Learned estimates of DFT results

Formula	Space group	Theory	Remark	Result
hexagonal LaZnGa	P6_3/mmc, hexagonal	ML-r²SCAN	-	predicted band gap 0.00 eV
monoclinic K4Sr8SbAs3O4	Pm, monoclinic	ML-HSE06	-	predicted band gap 1.86 eV
Si(100)–PdGa interface	-	ML-r²SCAN	-	interface energy 0.86 J/m²
YB2	P6/mmm	ML-r²SCAN	-	phonon-limited resistivity at 300 K 14.6 μΩ cm
AlGaAs2(001)–Pd2B interface	-	ML-r²SCAN	-	interface energy 0.58 J/m²
CdTe(110)–HfC interface	-	ML-r2SCAN with HSE06 band edges	this method failed a lab check	electron barrier 0.09 eV
rhombohedral KAg2AlF6	R-3, rhombohedral	ML-r²SCAN	-	hole mass 22.0 m_e
Cs2KAsBr6	Fm-3m	ML-r2SCAN+rVV10	-	predicted band gap 3.14 eV